Estimates, from a fitted model

compound | ML-estimated E_g [electron-volts]
Te0.19Se0.81, 1.46
RhCN2, 1.82
Cs3Bi0.2Sb1.8Br9, 2.47
Tl2Te3S4, 1.38
CsSmMgS3, 3.42
ZnBeP6CrSi2, 0.96
Cu2Hf0.2Si0.8S3, 2.38
K2B8O13, 6.44
CaHgSnSe4 (space group Ama2), 1.97
Lu2Cd0.5Hg0.5S4, 2.07
Cd0.98Ca0.02Ga2O4, 3.57
CdSiAg2Se4, 2.01
CuSnTeF (space group P4/nmm), 1.10
Ge0.1Pb0.5Se0.9S0.5, 1.20
Sr0.94Ba0.06DyCuTe3, 1.34
NiAs2F12, 5.80